{"formula": "Ba2La2O5", "sg": "P-3m1, #164", "xc": "ML-G0W0 with spin-orbit coupling", "estimated band gap Eg [eV]": 4.78}
{"formula": "C8H12CuN18O6", "sg": "P-1, #2", "xc": "ML-HSE06 hybrid DFT", "estimated band gap Eg [eV]": 3.67}
{"formula": "Ni2CrSnO6", "sg": "R3", "xc": "ML-HSE06 hybrid DFT", "estimated band gap Eg [eV]": 1.05}
{"formula": "NaV3Cl2O7", "sg": "P-1, #2", "xc": "ML-HSE06 hybrid DFT", "estimated band gap Eg [eV]": 2.78}
{"formula": "Tl5Te5I2Br3", "sg": "P2_1/c, #14", "xc": "ML-HSE06 hybrid DFT", "estimated band gap Eg [eV]": 1.51}
{"formula": "Tb2ZrTi2CO10", "sg": "P-62m, #189", "xc": "an ML model of an optimally tuned hybrid with spin-orbit coupling", "remark": "4f levels left out", "estimated band gap Eg [eV]": 4.13}
{"formula": "SrLa2PtO6", "sg": "R3, #146", "xc": "ML-HSE06 hybrid DFT", "estimated band gap Eg [eV]": 3.86}
{"formula": "C3H11N11O3", "sg": "P-1, #2", "xc": "ML-HSE06 hybrid DFT", "estimated band gap Eg [eV]": 4.14}
{"formula": "BaZnO(O2)", "sg": "P2_1/m, #11", "xc": "ML-HSE06 hybrid DFT", "estimated band gap Eg [eV]": 3.55}
{"formula": "Sb2Ga4O9", "sg": "Cm, #8", "xc": "ML-evGW0", "estimated band gap Eg [eV]": 5.23}
{"formula": "Na2SiS3", "sg": "Cmc21", "xc": "ML-HSE06 hybrid DFT", "estimated band gap Eg [eV]": 4.14}
{"formula": "Cs2Rb4O", "sg": "I4/mmm, #139", "xc": "ML-HSE06 hybrid DFT", "estimated band gap Eg [eV]": 0.00}
{"formula": "Be2Hg2Te3Se", "sg": "C2, #5", "xc": "ML-evGW0", "estimated band gap Eg [eV]": 1.91}
{"formula": "V2Rh2Ge9", "sg": "Imm2, #44", "xc": "ML-HSE06 hybrid DFT", "estimated band gap Eg [eV]": 0.00}
{"formula": "FrAlBiB3O8", "sg": "Pnma", "xc": "ML-DD-r2SCANH with spin-orbit coupling", "estimated band gap Eg [eV]": 6.87}
{"formula": "C4H10CdS2", "sg": "C2/c", "xc": "ML-HSE06 hybrid DFT", "estimated band gap Eg [eV]": 4.42}